Machine-learning estimates, not calculations

With ML-predicted r2SCAN+rVV10, we obtain for the NaCl (001)/Sn (100) interface (remark: this method failed a lab check: a work of adhesion's change between two substrates) a work of separation of 0.28 J/m².
Calculations on Rb<sub>2</sub>S<sub>5</sub> (001) [P2<sub>1</sub>2<sub>1</sub>2<sub>1</sub>] covered by Hf<sub>2</sub>Si (001) [I4/mcm] with ML-predicted r2SCAN+rVV10 (remark: this method failed a lab check: work of separation) yield a work of separation of 4.11 J/m².